Estimates from a network trained on simulations for materials that may not exist (not simulated directly)

| Formula | Symmetry | System | Method | Directionally averaged tensile surface stress [N/m] |
|---|---|---|---|---|
| NiPtO₄ | P2/m | (210) facet | ML-r²SCAN+rVV10 | 1.3 |
| Er₃Ti₅V₂Cu₃Mo₂ | C222 | (001) facet | ML-r2SCAN | 1.3 |
| BaMo₂(PO₄)₃ | R3̄c | (101̄4) facet | ML-r2SCAN | 0.2 |
| Nd₄TiFeSe₂O₁₂ | P2₁ | (001) facet | ML-r²SCAN+U | 0.3 |
| Ti₂HfFe | Immm | (013) facet | ML-r2SCAN | 1.8 |
| Ru₅Co₆ | Cmmm | (001) facet | ML-r2SCAN | 1.9 |
| CsCrF₆ | Pnma | (101) facet | ML-r²SCAN+U | 0.1 |
| Ca4InTe5 | I4/m | (310) surface | ML-r2SCAN | 0.8 |